# Values estimated by a neural network for possibly hypothetical materials (not first-principles results)

Q: What does ML-PBEsol give for Ba5Li3Cd5Sn2Bi2 (P63/mmc)?
A: The shear modulus is 20.5 GPa.

Q: What does ML-r2SCAN+D3 give for a-S28Sb34Si7Se19Te12 (remark: a learned potential made the glass)?
A: The formation energy is -0.23 eV/atom.